Machine-learning estimates, not calculations

At the ML-predicted HSE06 level, the P_Hf-Ta_Hf pair in HfO2 [Pca21] shows a reaction energy gain for P_Hf(-1) + Ta_Hf(-1) → P_Hf–Ta_Hf(-2) of 0.56 eV. According to ML-HSE06, an As-on-Ga substitution next to a vanadium interstitial in GaN (gallium nitride) has a complex binding energy for As_Ga× + vanadium_i× ⇌ (As_Ga-vanadium_i)× (> 0 is attractive) of 1.41 eV. At the ML-predicted HSE06 level, a complex of an Ag_Si substitution and a sodium atom at an interstitial site in silicon shows a binding energy (positive if they attract) (Ag_Si(-2) + Na_i(+1) + e⁻ → Ag_Si–Na_i(-2)) of 1.14 eV. At the ML-estimated HSE06 level, substitutional Y on the Al site as a nearest neighbour of Cl on the N sublattice in wurtzite AlN [P63mc] shows a binding energy (positive if they attract) (Cl_N(+1) + Y_Al(0) → Cl_N–Y_Al(+1)) of 0.41 eV. At the ML-estimated HSE06 level, the La_Si-Ti_Si pair in beta-Si3N4 [P63/m] shows a fixed-charge binding energy for La_Si(-1) + Ti_Si(-1) → La_Si–Ti_Si(-2) of -0.38 eV. At the surrogate HSE06 level, the B_Si-Cu_Si pair in α-quartz SiO2 shows a binding energy of the pair in charge state -1 of 1.49 eV. According to estimated HSE06, a vacant N site next to a N vacancy in orthorhombic Si2N2O has a neutral complex dissociation energy of 1.53 eV. According to ML-predicted HSE06, the nearest-neighbour configuration of K at an interstitial site and the Ge_Sc substitutional defect in cubic Sc2O3 [Ia-3] has a binding energy, neutral complex from neutral partners of 2.96 eV.